{"compound": "Ni2Pd9Ag", "space_group": "I4_1md", "method": "ML-r²SCAN", "B0 [GPa]": 174}